# ML estimates for materials that may not exist

ML-r²SCAN predicts that Sb2NbO6 (space group P42/mnm) has a bulk modulus B_0 of 170 GPa.
ML-r²SCAN predicts that ordered Ba0.5Sr0.5PdAu (space group No. 1) has a plasma energy ħω_p of 2.52 eV.
an ML model of the study of adsorption in HSE06 (starting from r2SCAN's structures) predicts that the (10-10) SrRuRhP2 surface (space group No. 156) has an E_ad of S using HSE06 of -1.76 eV.
ML-HSE06 + SOC predicts that the In0.125Ga0.875As0.1875Sb0.8125/In0.6875Al0.125Ga0.1875As0.1875P0.8125 heterojunction grown on InP(001) (remark: this method failed a lab check) has a conduction band offset ΔE_c (positive if lower in the first layer) of -0.19 eV.